# ML estimates for real and hypothetical materials

compound  symmetry  method  bulk modulus [GPa]
CuNi9Ag2Se18  R3  ML-r2SCAN  80
MnV6ZnIn4Co  Pm-3  ML-r2SCAN  102
Y2SnS4  C2/m  ML-r2SCAN+rVV10  53
SrBe13  Fm-3c  ML-r2SCAN  97